Estimates for ideal, clean interfaces

## orthorhombic CrB4 (001) with a cubic MgCu2 (111) overlayer
ML-predicted r2SCAN+rVV10 results
work of separation: 3.6 J/m²

## cubic LaTe (100) with an orthorhombic NiSb2 (101) overlayer
ML-predicted r2SCAN+rVV10 results
work of separation: 1.42 J/m²

## Pm-3m TbZn(100) on P42/mnm RuO2(101)
ML-predicted r2SCAN+rVV10 results
work of separation: 5.39 J/m²

## orthorhombic CoGe2 (201) with a hexagonal Mg (0001) overlayer
ML-predicted r2SCAN+rVV10 results
work of separation: 1.86 J/m²

## orthorhombic FeP2 (010) with a rhombohedral MgTiO3 (01-12) overlayer
ML-predicted r2SCAN+rVV10 results
work of separation: 1.3 J/m²

## hexagonal BN (0001) with a tetragonal BAsO4 (100) overlayer
ML-predicted r2SCAN+rVV10 results
work of separation: 0.26 J/m²

## cubic ZnTe (110) with a cubic HoN (100) overlayer
ML-predicted r2SCAN+rVV10 results
work of separation: 0.48 J/m²

## tetragonal SrHBr (001) with a cubic PdAs2 (100) overlayer
ML-predicted r2SCAN+rVV10 results
remark: this method failed a lab check: work of separation
work of separation: 0.47 J/m²

## cubic TaN (100) with a cubic Ca (110) overlayer
ML-predicted r2SCAN+rVV10 results
work of separation: 1.45 J/m²

## Mg (0001)/MoO2 (−101) interface
ML-predicted r2SCAN+rVV10 results
remark: this method has passed no lab check, and failed one on pairs that react
work of separation: 2.07 J/m²

## Sr (001)/Mo2N (100) interface
ML-predicted r2SCAN+rVV10 results
remark: this method has passed no lab check, and failed one on pairs that react
work of separation: 1.5 J/m²

## I4/mcm Ta2Ni(110) on R-3m RbPrSe2(0001)
ML-predicted r2SCAN+rVV10 results
remark: this method failed a lab check: work of separation
work of separation: 0.57 J/m²

## Ni (001)/Ga-ended Ti2GaC (0001) interface
ML-predicted r2SCAN+rVV10 results
remark: this method has passed no lab check, and failed one on pairs that react
work of separation: 4.39 J/m²

## Y(0001) on RuSi(110) (caesium chloride structure)
ML-predicted r2SCAN+rVV10 results
remark: this method has passed no lab check, and failed one on pairs that react
work of separation: 3.12 J/m²

## rhombohedral GeTe (11-20) with an orthorhombic Ru2Si (010) overlayer
ML-predicted r2SCAN+rVV10 results
remark: this method failed a lab check: work of separation
work of separation: 2.45 J/m²

## tetragonal TaRu (110) with a cubic Au (100) overlayer
ML-predicted r2SCAN+rVV10 results
work of separation: 3.83 J/m²